Estimates, from a fitted model

# ML-estimated highest phonon frequency [cm⁻¹]; ML-estimated modulus of rigidity [GPa]; ML-estimated thermal conductivity [W/(m K)]
KH8BO7 is 3554 13 1.24
PO2 is 1339 18 5.0
LiN2 is 2032 23 15.0
Na0.98Ba0.02 is 164 2.1 98
CaSi2(BTe4)2 is 692 13 1.13
NiGa2Se4 (P-3m1) is 320 21 3.97
Ti4AlNi3 is 323 48 14.1
TiGeO4 is 859 100 4.97
Yb3IrC4 is 1013 66 4.74
SrSb12Mo4 is 251 48 1.94
InGe2Br7 is 249 7.6 0.57
Zr3Sb4 is 231 51 5.00
Ag2BIO5 is 1149 13 0.69
Zr3SiC2 is 613 120 27.8
Al0.7B0.3N is 991 150 19.9
Ta0.1Co0.9Sb3 is 269 61 5.2
Cr4Ga2W4S17 is 469 47 3.80
Rb3Re3SbP7 is 513 22 2.45
Tb3Ga4Te2Rh3S17 is 405 29 1.44
Mn3Ag0.95N0.88Cu0.05 is 546 79 9.1
KC3 is 2333 13 12.8
Li2Co(MoO4)2 is 915 35 2.15
I3OF2 (P2_1/c) is 686 8.0 0.92
La0.31Lu0.69As is 202 52 2.52
Ba2LiIO6 is 702 48 2.24
RbTa(GeSe3)3 is 331 11 0.64
Sr2CdBr2O2 is 444 26 1.74
Sr2CeRuO6 is 734 53 2.47
SrSm2Tm2Ir2O11 is 713 58 2.12
K0.6Rb0.4AuC2 is 2049 15 3.47
calcium iron hydride (Ca2FeH6) is 1781 48 4.17
Rb5Zn2F9 is 394 16 1.55